A fitted model's guesses for real and hypothetical materials (not simulated directly).

Task: estimate the ML-HSE06 result for an Y dopant on a Ca site (Y_{Ca}) in Ca2BaO3 in C2/m (remark: further charges may be stable).
Answer: (+1/0) donor level above the valence band 4.16 eV

Q: What does ML-r2SCAN with HSE06 band edges give for Te on Bi's site in BiSc(BO3)2 in R-3 (remark: further charges may be stable)?
A: The (+1/0) donor level above the valence band is 3.27 eV.

Q: What does ML-HSE06 give for the Sb vacancy (V_{Sb}) in BiBaSbS6 in P-31c (remark: further charges may be stable)?
A: The (+1/0) donor level above the valence band is 1.30 eV.

Task: estimate the ML-HSE06 result for the O vacancy (V_{O}) in NbBe11LiO13 in P3m1 (remark: further charges may be stable).
Answer: (+1/0) donor level above the valence band 1.16 eV

Q: What does ML-HSE06 give for interstitial S in Ag2CdIn2S5 in P-1 (remark: further charges may be stable)?
A: The (+1/0) donor level above the valence band is 0.33 eV.

Task: estimate the ML-r2SCAN with HSE06 band edges result for a Mg dopant on a Cu site (Mg_{Cu}) in TiCu2Se3 in C2/m (remark: further charges may be stable).
Answer: (+1/0) donor level above the valence band 0.68 eV

Q: What does ML-HSE06 give for Mn incorporated on the C sublattice in triclinic C6H6ClO2PSn in P-1 (remark: further charges may be stable)?
A: The (+1/0) donor level above the valence band is 0.98 eV.

Task: estimate the ML-r2SCAN with HSE06 band edges result for Fe on Mg's site in Mg2SbN3 in Cmc21 (remark: further charges may be stable).
Answer: (+1/0) donor level above the valence band 2.32 eV